compound	space group	case	theory	remark	result
amorphous Si0.63Al0.27Ca0.1O1.42N0.23	-	-	ML-r2SCAN+rVV10	a learned potential made the glass	formation energy -2.8 eV/atom
BiBRuO6	P-31c, trigonal	-	ML-r²SCAN	-	plasma frequency 1.6 eV
amorphous ZrO2-ZnO-HfO2-Ta2O5 (molar ratio 57.4:25.6:14.4:2.6)	-	-	ML-r2SCAN with HSE06's shift	a learned potential made the glass; this method failed a lab check	estimated Tauc gap 5.0 eV
Na6YScBr12	C2/m, monoclinic	-	ML-r²SCAN	-	static permittivity 7
Si1−xGex (x = 0.375)/Si1−xGex (x = 0.84375) heterostructure, strained to Si0.75Ge0.25 (001)	-	-	ML-HSE06 with spin–orbit coupling	this method failed a lab check	electron barrier from the first layer into the second 0.2 eV
4H-SiC(0001) contacted by LaPd5	-	-	ML-r²SCAN	-	interface energy 0.7 J/m²
Na(110)/rutile-type GeO2(101) stack	-	-	ML-r2SCAN+rVV10 with HSE06 band edges	-	electron barrier 0.3 eV
Zr3Co2	P4/mbm	(201) surface	ML-r2SCAN+rVV10	-	surface energy 2.1 J/m²
BaGa2Si2Ge2	R-3m	-	ML-r2SCAN+rVV10	-	energy of formation -0.3 eV per atom
double perovskite Ba2CaTeO6	-	substitutional antimony impurity at the tellurium site	ML-r2SCAN with HSE06 band edges	further charges may be stable	transition level above valence band (0/-1) 1.1 eV
Zr5Zn3C	P63/mcm, hexagonal	-	ML-r²SCAN	-	estimated band gap 0.0 eV
InP/In0.0625Ga0.9375As0.5Sb0.5 on InP(001)	-	-	ML-HSE06 with spin–orbit coupling	this method failed a lab check	electron barrier from the first layer into the second 0.1 eV
LiMgPd2Al2	P-3m1, trigonal	-	ML-r²SCAN	-	bulk modulus 102 GPa
I-42d CuInSe2(101) on I-4 Cu2ZnSnS4(100)	-	-	ML-r2SCAN+rVV10 with HSE06 band edges	-	valence offset (film less substrate) 0.2 eV
InSb/In0.375Al0.625Sb on In0.25Al0.75Sb(001)	-	-	ML-HSE06 with spin–orbit coupling	this method failed a lab check	hole barrier from the first layer into the second 0.4 eV
RbTbP2Te6	P-1	-	ML-r²SCAN	without LO-TO splitting	top optical phonon 419 cm⁻¹
Tm3VO8	Cmc21	-	ML-r2SCAN+U	-	hole mass 4 m_e
Sc6Mn4Co2Ge3	P2/m, monoclinic	-	ML-r²SCAN	-	bulk modulus 84 GPa
Mg2GeO4	Fd-3m	N on O's site	ML-HSE06	further charges may be stable	transition level above valence band (0/-1) 3.1 eV
Ca3MoO5	P3, trigonal	(10-11) surface plane, from the bulk band edges	ML-r²SCAN	-	ionization potential 3.1 eV
Co6PdAl	P4/mmm	-	ML-r²SCAN	-	energy of formation -0.1 eV per atom
LaGaO3/PbZrxGe1−xO3 (x = 0.5) heterostructure, strained to CaZr0.5Sn0.5O3 (001)	-	-	an ML model of a dielectric-dependent hybrid with spin–orbit coupling	this method failed a lab check	electron barrier from the first layer into the second -1.5 eV
CaYPd4	F-43m, cubic	(331) surface plane	ML-r²SCAN	-	surface energy 1.3 J/m²
LiV4TlC42S8	P1, triclinic	(011) surface plane	an ML model of the study of adsorption in HSE06+D4 (starting from r2SCAN's structures)	-	adsorption energy of H by HSE06+D4 -0.8 eV